Estimates, from a fitted model

Columns: ML-estimated lattice parameter c [Å]; ML-estimated bulk modulus [GPa]; ML-estimated thermal conductivity [W/(m K)]; ML-estimated volume per atom [Å³ per atom]
CeGa₃Ru (I4mm, no. 107) 9.19 99 6.8 18.37
KPb₄BrO₄ (P4/n, no. 85) 6.82 20.8 1.0 23.2
HOsC₄O₄ (P3₁, no. 144) 7.98 17.7 4.4 15.76
Ce₃ZrBi₅ (P6₃/mcm, no. 193) 6.26 62 3.2 29.2
Li₂.₉₅Fe₀.₀₅N (P6/mmm, no. 191) 4.821 49.0 5.9 11.19
PrRh₂P₂ (I4/mmm, no. 139) 10.15 147 14 16.28
Rb₂AgAl₃F₁₂ (R3̄m, no. 166) 17.39 58 1.6 13.59
LuPt2Si (P6222) 6.80 177 13 16.80
Co₂CdAs₂ (P3̄m1, no. 164) 7.13 89 14 15.74
Zr₂TeC (P6₃/mmc, no. 194) 13.02 143 25 17.91
CeN₆ (P6₃/mmc, no. 194) 7.64 39.5 3.5 14.58
Ca₂OF₂ (P4₂/nmc, no. 137) 7.24 90 6.6 13.92
AlBiSBr4 (I-4) 11.40 15.2 0.48 31.2
ErAl2N2 (P4/mbm) 10.71 157 29 12.54
NdPPt₂.₃₉Pd₀.₆₁ (P4/nmm, no. 129) 5.80 154 11 17.48
Na₂CdF₄ (I4/mmm, no. 139) 11.53 51 2.6 13.58
NaAl₀.₂In₀.₈Se₂ (R3̄m, no. 166) 19.13 38.6 0.9 23.8
SrSn₂ (P6/mmm, no. 191) 6.54 36.3 2.2 31.9
Ca₃Ni₁₃Cd₂ (R3̄m, no. 166) 10.83 120 30 14.63
Ce₂ZnGe₂ (P4/mbm, no. 127) 5.49 74 1.8 23.8
YTm₂O₄Cl (P42₁2, no. 90) 9.33 106 3.6 15.80
Li₀.₀₇Na₀.₉₃NiO₂ (R3̄m, no. 166) 19.01 116 6.5 10.02
CuPSe₃ (P4₂/mnm, no. 136) 14.90 27.7 1.7 23.5
Ti5Ga1.87Ge1.13 (P63/mcm) 4.766 123 5.5 16.44